Q: What does ML-DFT (r2SCAN) give for rhombohedral AgFeO8S2 in R-3?
A: The mean electron mass is 18.1 m_e.

Task: estimate the ML-r²SCAN and r²SCAN+rVV10 result for Al2TeS6 in R3.
Answer: electronic permittivity 7.86

Task: estimate the ML-DFT (r2SCAN) result for orthorhombic AgPdTe2 in Pmma.
Answer: shear modulus 16.9 GPa

Q: What does ML-r²SCAN+rVV10 with HSE06 band edges give for NiSi(111) [Pnma] deposited on ZrO2(001) [P4_2/nmc] (remark: this method failed a lab check)?
A: The electron barrier is 1.18 eV.

Task: estimate the ML-DFT (r2SCAN) result for orthorhombic AlF6MgNa in Pmmm.
Answer: hole mass 10.4 m_e

Task: estimate the ML-r²SCAN+rVV10 result for amorphous Fe85Al15 oxynitride with 70% N (remark: a learned potential made the glass).
Answer: formation energy -0.70 eV/atom

Q: What does ML-DFT (r2SCAN) give for AuCu/CdSe(000-1)?
A: The interface energy is 0.70 J/m².

Task: estimate the ML-DFT (r2SCAN) result for monoclinic Al7AuN5O11RhSi2(010) surface in P2/c.
Answer: ionization energy 5.76 eV